the RuAl(110)/1L PbI2 contact was studied in ML-r²SCAN+rVV10 with HSE06 band edges (remark: this method failed a lab check), where its n-SBH equals 0.72 eV. Gd(HCO2)3 [R3m] was studied in ML-HSE06, where its ε_∞ equals 2.76. Within ML-r²SCANh, La3Ta3Ag3Pt3O22 [C2/c] is found to have an enthalpy of formation of -2.05 eV atom⁻¹. AgAl5Te8 [C2] was studied in ML-r²SCAN+rVV10, where its m_h* equals 0.74 m_0. the In5Rh5Zn2(010) surface [Pmn21] was studied in ML-r²SCAN+rVV10, where its γ_surf equals 1.46 J m-2. LaY2AlO [Pm] was studied in ML-r²SCAN, where its elastic shear modulus equals 39.0 GPa. Al2NbO8Ta [I4/mmm] was studied in ML-r²SCAN, where its ion-clamped dielectric constant (r²SCAN) equals 4.83. Within ML-r²SCAN+rVV10, Ag2O6TeZr [R-3] is found to have a m_h* of 3.5 m_0. Within ML-HSE06, Ag2Ba5F12 [C2/m] is found to have a predicted VBM–CBM gap of 4.61 eV. Ag3Ca4Li3S12U2 [C2/m] was studied in ML-r²SCAN+rVV10, where its enthalpy of formation equals -1.59 eV atom⁻¹. monolayer Bi2Te3 on Ag(100) was studied in ML-r²SCAN+rVV10 with HSE06 band edges (remark: this method failed a lab check), where its n-SBH equals -0.81 eV. the CaPO4·H2O(001) surface [P-1] was studied in ML-r²SCAN+rVV10, where its VBM depth below vacuum equals 7.19 eV.